- TaPtAl in I4mm: ML-r²SCAN bulk resistivity at room temperature 17.8 micro-ohm cm
- AgAuIn₄ in P4/mmm, no. 123: ML-r²SCAN bulk modulus B 65 GPa
- FeCoB glass (atomic ratio Fe:Co:B = 48:30:22): ML-r²SCAN (remark: a learned potential made the glass) mass density 7.68 g/cm3
- GeSbS glass (atomic ratio Ge:Sb:S = 41:6:53): ML-r2SCAN+D3 (remark: a learned potential made the glass) formation energy E_f -0.19 eV per atom
- AlRh₃Y₂(0001) surface in R-3m, no. 166: ML-r2SCAN+rVV10 E_vac − E_F 3.06 eV
- In₃O₆Sc in P-1, no. 2, Inᵢ defect: ML-r2SCAN with HSE06 band edges (remark: further charges may be stable) (+1/0) charge transition level above the VBM 3.30 eV
- H₁₃IrLi₄MgRu in Cmce, no. 64: ML-r2SCAN and r2SCAN+rVV10 ε_s 10.5
- Au₇Cu₄S₁₁Zr₂ in Ibam, no. 72: ML-r²SCAN bulk modulus B 59 GPa